Values estimated by a neural network for real and hypothetical materials (not first-principles results)

In3TaC3O in R3m | ML-r2SCAN | D(EF) 0.162 per eV per atom